Estimated by a model fitted to DFT

bixbyite In2O3 (space group Ia-3), S on O's site next to Sn on In's site; ML-estimated DFT-HSE06 (remark: shallow levels aren't counted); charge-state transition level (3+/+) under the CBM 1.48 eV
GaAs (gallium(III) arsenide), Cu dopant on a Ga site paired with a La dopant on a Ga site (Cu<sub>Ga</sub>–La<sub>Ga</sub>); ML-predicted DFT-HSE06 (remark: shallow levels aren't counted); charge-state transition level (0/-) under the CBM 1.1 eV
α-Al2O3 (space group R-3c), Na on Al's site next to Sn on Al's site; surrogate DFT-HSE06 (remark: shallow levels aren't counted); charge-state transition level (-/3-) under the CBM 1.48 eV
beta-gallia, Sc dopant on a Ga site paired with a Ta dopant on a Ga site (Sc<sub>Ga</sub>–Ta<sub>Ga</sub>); ML-estimated DFT-HSE06 (remark: shallow levels aren't counted); charge-state transition level (2+/+) under the CBM 0.86 eV
bixbyite scandium(III) oxide, Cl dopant on an O site paired with an interstitial H atom (Cl<sub>O</sub>–H<sub>i</sub>); estimated DFT-HSE06 (remark: shallow levels aren't counted); charge-state transition level (-/2-) under the CBM 0.09 eV
α-quartz SiO2 (space group P3221), C on Si's site next to interstitial C; ML-estimated DFT-HSE06 (remark: shallow levels aren't counted); charge-state transition level (2+/+) under the CBM 5.36 eV
4H-carborundum (space group P6<sub>3</sub>mc), Sb dopant on a C site paired with a Sc dopant on a Si site (Sb<sub>C</sub>–Sc<sub>Si</sub>); estimated DFT-HSE06 (remark: shallow levels aren't counted); charge-state transition level (+/0) under the CBM 2.35 eV
monoclinic zirconium oxide (space group P2<sub>1</sub>/c), Ti dopant on a Zr site paired with an interstitial Mn atom (Ti<sub>Zr</sub>–Mn<sub>i</sub>); ML-DFT-HSE06 (remark: shallow levels aren't counted); charge-state transition level (-/2-) under the CBM 0.36 eV
HfO2 (space group Pca21), Zr on Hf's site next to interstitial F; ML-estimated DFT-HSE06 (remark: shallow levels aren't counted); charge-state transition level (0/-) under the CBM 4.88 eV
zincblende SiGe, Mg dopant on a Ge site paired with a Zn dopant on a Ge site (Mg<sub>Ge</sub>–Zn<sub>Ge</sub>), an ordered alloy; ML-DFT-HSE06 (remark: shallow levels aren't counted); charge-state transition level (-/2-) under the CBM 0.89 eV
cuprite dicopper oxide, Be dopant on a Cu site paired with a vacancy on the O sublattice (Be<sub>Cu</sub>–V<sub>O</sub>); surrogate DFT-HSE06 (remark: shallow levels aren't counted); charge-state transition level (+/0) under the CBM 0.61 eV
ZnO (zinc(II) oxide), Ag dopant on a Zn site paired with a vacancy on the Zn sublattice (Ag<sub>Zn</sub>–V<sub>Zn</sub>); ML-estimated DFT-HSE06 (remark: shallow levels aren't counted); charge-state transition level (-/2-) under the CBM 1.31 eV
ceria (CeO$_2$), complex formed by tantalum at the cerium position and copper at the cerium position; ML-predicted DFT-HSE06 (remark: shallow levels aren't counted); charge-state transition level (3+/2+) under the CBM 3.18 eV
zincblende zinc(II) sulfide (space group F-43m), Ga dopant on a S site paired with a P dopant on a S site (Ga<sub>S</sub>–P<sub>S</sub>); ML-predicted DFT-HSE06 (remark: shallow levels aren't counted); charge-state transition level (2+/0) under the CBM 2.48 eV
ZrSiO<sub>4</sub> (zirconium orthosilicate) (space group I4<sub>1</sub>/amd), S dopant on an O site paired with an interstitial H atom (S<sub>O</sub>–H<sub>i</sub>); surrogate DFT-HSE06 (remark: shallow levels aren't counted); charge-state transition level (5+/3+) under the CBM 5.93 eV
InP (indium(III) phosphide), As dopant on an In site paired with an interstitial F atom (As<sub>In</sub>–F<sub>i</sub>); ML-estimated DFT-HSE06 (remark: shallow levels aren't counted); charge-state transition level (+/0) under the CBM 0.33 eV